| formula | symmetry | functional | L* (CIELAB colour) |
|---|---|---|---|
| Sc5MgNi6 | Immm | ML-r²SCAN | 67.0 |
| Sr2InNiO6 | Fm-3m | ML-r²SCAN | 51.8 |
| TiV3RuPt2Au2 | R3m | ML-r²SCAN | 81.7 |
| LaErGa2Al2 | P-3m1 | ML-r²SCAN | 75.6 |
| Nb2Rh4Pt | C2/m | ML-r²SCAN | 83.0 |
| ordered Sr0.25Ca0.75Sb | P-62m | ML-r²SCAN | 68.9 |
| Zr2TiSi2 | P4/mbm | ML-r²SCAN | 74.8 |
| Sr2NiAgC | P4/mmm | ML-r²SCAN | 74.2 |
| BaIr3In2 | P6/mmm | ML-r²SCAN | 81.7 |
| RhSe | P-6m2 | ML-r²SCAN | 76.7 |
| Sr4Te3 | I-43d | ML-r²SCAN+rVV10 | 44.9 |
| GdMg2GaCo2Pt4 | P4_1 | ML-r²SCAN | 80.2 |